Surrogate-model predictions for materials that may not exist:

crystal	space group	case	functional	ionization potential [eV]
GaGeP	P3m1	(0001) surface, from the bulk band edges	ML-r²SCAN+rVV10	4.70
Ca2CuZn2P3	P63/mmc	(11-20) surface, from the bulk band edges	ML-r2SCAN meta-GGA	3.54
Mn21Cu14PbSe28S2	Pmma	(210) surface, from the bulk band edges	ML-HSE06 hybrid DFT	5.44
monoclinic YNaTe2O8	C2/m, #12	(110) facet, from the bulk band edges	ML-HSE06 hybrid DFT	8.50